Approximate values from a learned model for real and hypothetical materials (not first-principles results)

Calculations on BaSm2CoO5 (space group Immm) with ML-r2SCAN+U yield a bulk modulus of 136 GPa.